ML-r2SCAN+rVV10 gives Cs2SnBr6 [Fm-3m] a hole mass of 1.8 m_e.

ML-HSE06 on a learned potential's paths predicts that Zr vacancy (Vac_{Zr}) diffusion in BaZrGe₂O₇ [C2] (ion charge: 2, path: the easiest) has a migration barrier of 2.3 eV.

ML-r2SCAN with HSE06 band edges predicts that ZnO (0001̄) contacted by Pd₂Ga (remark: this method failed a lab check) has an electron barrier of 0.4 eV.

ML-hybrid DFT (HSE06) predicts that Ti₃AlBi₂Ir₃ [P4/mmm] has an estimated band gap of 0.0 eV.

ML-DFT (r2SCAN) gives Zn₅Ga₃Ag₈Ge₁₅Pd [C2] a plasma frequency of 3.0 eV.

ML-r2SCAN+rVV10 with HSE06 band edges predicts that P41212 Ti5Si4(100) on Cmce BaSiN2(010) (remark: this method failed a lab check) has an electron barrier of 1.9 eV.

ML-DFT (r2SCAN) gives LaMgSc₁₈ [P4/mmm] a shear modulus of 30 GPa.

ML-r2SCAN+rVV10 predicts that amorphous Ga53In40Zn7 oxide (remark: a learned potential made the glass) has a density of 6.0 g/cm³.

ML-DFT (r2SCAN) gives CaPd₄GaSn₂ [R3̄m] an estimated band gap of 0.0 eV.

ML-PBE0 gives YScO3 [Cm] an electronic permittivity of 3.7.

ML-DFT (r2SCAN) predicts that Ti2Cu3 on GaAs(110) has an interface energy of 0.0 J/m².

ML-r2SCAN+rVV10 gives the Sn (100)–single-layer PtS₂ interface a unrelaxed work of separation of 0.5 J/m².

ML-r2SCAN+rVV10 with HSE06 band edges gives P4/nmm CaHCl (001) deposited on P2₁/c Ba₂TiO₄ (101̄) a valence offset (film less substrate) of 0.2 eV.

ML-r2SCAN+rVV10 gives the Na₂Pt(OH)₆ bilayer (remark: this method failed a lab check) a work of separation of 0.62 J/m².

ML-hybrid DFT (HSE06) gives amorphous As29Sb14S51Se6 (remark: a learned potential made the glass) an estimated gap without tail states of 2.4 eV.

ML-r2SCAN+rVV10 gives C13H9CoN5O5 [C2/c] a hole mass of 19 m_e.

ML-DFT-PBEsol gives YC [Fm-3m] a resistivity at 300 K of 32 μΩ cm.

ML-r2SCAN with HSE06 band edges gives an O-on-H antisite defect in BaBiO₂H [P3̄m1] (remark: further charges may be stable) a transition level above valence band (0/-1) of 1.3 eV.

an ML model of the study of a defect (r2SCAN, against HSE06's band edges) gives interstitial I in magnesium silicon nitride (MgSiN₂) [R3̄m] (remark: further charges may be stable) a defect's formation energy in mid-gap, under the growth that favours it of 8.7 eV.

ML-r2SCAN+rVV10 gives Co₂Zr₃S₆ [R3c] a bulk modulus of 89 GPa.

ML-hybrid DFT (HSE06) gives interstitial H in Lu₃CuO₅ [P2₁/c] (remark: further charges may be stable) a transition level above valence band (+1/0) of 1.7 eV.

ML-r2SCAN+rVV10 predicts that ordered Sn₀.₇₅Ge₀.₂₅S [Pm] has a hole mass of 0.5 m_e.

ML-DFT (r2SCAN) gives non-crystalline W–Zr–B (64 at.% W, 7 at.% Zr and 29 at.% B) (remark: a learned potential made the glass) a formation energy of 0.1 eV/atom.

ML-DFT (r2SCAN) predicts that Co3Sr on amorphous HfO2 (remark: a learned potential made the glass; this method failed a lab check) has an effective work function of 3.3 eV.